Surrogate-model predictions for materials that may not exist (not simulated directly):

amorphous 62.1MgO–16.8Al₂O₃–7.5La₂O₃–13.7SiO₂ (mol%) / an ML model of a learned potential / mass density ρm 3.47 g/cm³
a-As₂₉Si₂₄Se₁₈Te₂₉ / an ML model of a learned potential / mass density ρm 4.14 g/cm³
amorphous Mg43Al34As23 oxide / an ML model of a learned potential / mass density ρm 3.22 g/cm³
amorphous 58SiO₂–31SrO–11MgO (mol%) / an ML model of a learned potential / mass density ρm 3.14 g/cm³